{"formula": "strontium palladium oxide (Sr2Pd7O18)", "sg": "#2", "xc": "ML-r2SCAN", "cohesive energy per atom with spin-orbit coupling (SOC) [eV atom⁻¹]": 3.94}
{"formula": "intermetallic CaLaSn6", "sg": "#123", "xc": "ML-r2SCAN", "reflectivity at the bottom of the spectral dip [%]": 69.7}
{"formula": "Fr3OI", "sg": "#221", "xc": "ML-r²SCAN+U", "specific isochoric heat capacity c_v at T = 298 K [kJ/(kg K)]": 0.159}
{"formula": "strontium oxide (Sr3O2)", "sg": "#2", "xc": "ML-r2SCAN", "interband contribution to ε_2 at 1.5 eV": 3.71}